Calculated results with some random noise added

[approximate HSE06] 3C-GaP, nearest-neighbour configuration of Te on the P sublattice and substitutional Te on the P site (remark: the host may rearrange around Te_P–Te_P(0)): complex binding energy, Te_P(+1) + Te_P(+1) + 2 e⁻ → Te_P–Te_P(0) = 0.34 eV
[approximate HSE06] hexagonal La2O3, +1 state of Al interstitial (remark: The lowest form's or the saddle's largest moves, in the smaller cell and then in HSE06, add up to over 0.8 Å, so HSE06's value is less sure): hopping barrier for long-range diffusion (within the (0 0 1) plane) = 1.3 eV
[approximate HSE06] BN [F-43m], Si atom occupying a B site beside a Si_B substitution: binding energy for Si_B(-1) + Si_B(+1) → Si_B–Si_B(0) = 2.48 eV
[approximate HSE06] crystalline InGaZnO4, with Ga and Zn ordered in rows, Zn on Ga's site next to Zn on Ga's site: 0/-1 transition level relative to the CBM (downward) = 2.32 eV
[approximate HSE06] m-ZrO2, N in place of one O atom paired with a H_i interstitial (remark: N_O–H_i(+6) may not be converged): binding energy (attraction positive) for N_O(+5) + H_i(+1) → N_O–H_i(+6) = -0.38 eV
[approximate HSE06] wurtzite ZnO, substitutional Cl on the O site directly beside Cu on the Zn sublattice: Fermi-level-dependent binding energy at the conduction band's bottom = 1.2 eV
[approximate HSE06] AlN [P63mc], -4 state of Be substituting Al and migrating via a Al vacancy, wurtzite (remark: The guest and the vacancy have formal charges of one sign, so they may repel, and be kept together only by the definition): migration barrier (within the (0 0 1) plane) = 2.28 eV
[approximate HSE06] 4H-SiC [P63mc], Mg_Si-O_i pair: binding energy with the Fermi level at the conduction band's bottom = -0.75 eV
[approximate HSE06] Y2O3 [Ia-3], migration of interstitial Zr, bixbyite, charge +2 (remark: If the spin changes on the way, to 2 unpaired electrons, the barrier in r2SCAN could be as low as 2.01 eV; If the spin changes on the way, to 2 unpaired electrons, the barrier in HSE06 could be as low as 1.94 eV): diffusion barrier (in all three dimensions) = 2.06 eV
[approximate r2SCAN] C [Fd-3m], interstitial platinum diffusion, diamond-cubic, charge 0: kinetic barrier to long-range diffusion (in all three dimensions) = 4.83 eV
[approximate r2SCAN] Cu, In on Cu moving with a neighbouring V_Cu, fcc: long-range migration barrier (in all three dimensions) = 1.12 eV
[approximate r2SCAN] GaAs [F-43m], H_i(+1), zinc-blende: migration barrier (in all three dimensions) = 0.45 eV
[approximate HSE06] monoclinic HfO2, La at a site normally held by Hf as a nearest neighbour of Zr substituting for Hf: complex binding energy with E_F at the conduction band's bottom = -0.16 eV
[approximate r2SCAN] Ga2O3, Mg_Ga + V_Ga complex [-4], β-phase (remark: The guest and the vacancy have formal charges of one sign, so they may repel, and be kept together only by the definition): activation energy for migration (along [0 1 0]) = 1.95 eV
[approximate HSE06] rutile SnO2, Ca on Sn's site: transition level for +1/0 relative to the VBM = 0.14 eV
[approximate HSE06] silicon, one Zn atom in place of a host Si atom immediately neighbouring the C_i defect (remark: Zn_Si–C_i can rearrange into a lower defect): ε(-1/-2) referenced to the valence band edge = 1.02 eV
[approximate HSE06] alpha-SnO, interstitial hydrogen beside yttrium in place of one tin atom (remark: at or just beyond a band edge in HSE06): ε(+2/0) above the valence band maximum = -0.2 eV
[approximate HSE06] bixbyite In2O3, vacancy on the O sublattice next to the In monovacancy (remark: the host may rearrange around v_In–v_O(+3); the host may rearrange around v_In(+1)): pair binding energy (v_In(+1) + v_O(+2) → v_In–v_O(+3)) = 0.52 eV
[approximate HSE06] anatase TiO2, nearest-neighbor pair of a H atom at an interstitial site and a H interstitial: binding energy (positive if they attract) (Fermi level at mid-gap) = 0.21 eV
[approximate HSE06] α-quartz SiO2 [P3221], Al-on-Si substitution in the first coordination shell of S at a site normally held by O: thermodynamic charge transition level (0/-1) from the valence band = 2.83 eV
[approximate r2SCAN] TiN [Fm-3m], Ag_Ti-V_Ti pair, rock-salt: migration barrier (in all three dimensions) = 3.29 eV
[approximate HSE06] zinc-blende InP, C_P-Cd_In pair (remark: C_P–Cd_In can rearrange into a lower defect): equilibrium binding energy at the conduction band's bottom = -0.02 eV
[approximate HSE06] rock-salt MgO, substitutional B on the Mg site paired with N at a site normally held by O at nearest-neighbour distance: fixed-charge binding energy (q = 0) = 2.18 eV
[approximate HSE06] GaN, Sb(i)^-1, wurtzite (remark: In r2SCAN a form with the displaced host atom further from the guest, or the host further rearranged, lies up to 0.3 eV below the lowest compact form): activation energy for migration (within the (0 0 1) plane) = 2.1 eV